# Surrogate-model predictions for real and hypothetical materials (not simulated directly)

With ML-DD-RSH-CAM, we obtain for W_Se in HgS₂Se₂W₂ (R-3m) (remark: further charges may be stable) a (0/−) charge transition level above the VBM of 0.87 eV.